ML-DFT (r2SCAN) gives PtBaSi3 (I4mm, #107) a shear modulus G of 58 GPa.
ML-r2SCAN+U gives Mg5Ba2O9 (Amm2, #38) an estimated energy band gap of 2.94 eV.
ML-r2SCAN+rVV10 predicts that the Pu_Zn + Zn_Pu antisite pair in PuZnRbTe3 (Cmcm, #63) (charge: 0) has a site-exchange energy for two neighboring atoms of 1.96 eV.
ML-DFT (r2SCAN) gives Bi3Ti3Sc18Sb6S10 (P4/mmm, #123) a compression modulus of 82 GPa.
ML-r2SCAN with HSE06 band edges predicts that a TiIr3/F-terminated diamond(001) Schottky contact (remark: this method failed a lab check) has a Schottky barrier Φn of 1.08 eV.
ML-DFT (r2SCAN) gives AlGa2Ca2 (Pna21, #33) a heat of formation of -0.49 eV per atom.
ML-r2SCAN on a learned potential's paths predicts that Pt migration by the vacancy mechanism in La3Pt2 (R-3) (path: the easiest) has a migration energy barrier of 1.13 eV.
an ML model of a dielectric-dependent hybrid + SOC predicts that the CaZrO3–Bi0.5La0.5ScO3 heterointerface grown on LaScO3(001) (remark: this method failed a lab check) has a ΔEc (La0.5Bi0.5ScO3 relative to CaZrO3) of -1.04 eV.
ML-DFT (r2SCAN) predicts that melt-quenched amorphous Si19Ge33Se48 (remark: a learned potential made the glass) has an ε(0) of 13.3.
ML-DFT (r2SCAN) gives melt-quenched amorphous Ba48In21Se31 (remark: a learned potential made the glass) an ε(0) of 18.8.
ML-DFT (r2SCAN) gives Ti2AlAgO6 (Pnma, #62) a high-frequency relative permittivity of 5.08.
ML-r2SCAN with HSE06 band edges predicts that S_Cl in DyOCl (P4/nmm, #129) (remark: further charges may be stable; 4f levels left out) has an ε(0/−1) − Ev of 2.07 eV.
ML-r2SCAN+rVV10 predicts that Bi4Se5O (C2/m, #12) has an average electron effective mass of 0.224 mₑ.
ML-r2SCAN+rVV10 gives Mg6GeO8 (Fm-3m, #225) a mh* of 3.09 mₑ.
ML-DFT (r2SCAN) gives a (310) slab of Li6Ge3S7O6 (Cc, #9) a γ_surf of 0.48 J/m².
ML-r2SCAN with hybrid band edges gives a-Ga0.7Be0.3O1.15 in contact with 4H-SiC (remark: a learned potential made the glass; this method failed a lab check) a conduction band discontinuity (Ga0.7Be0.3O1.15 minus 4H-SiC) of -0.57 eV.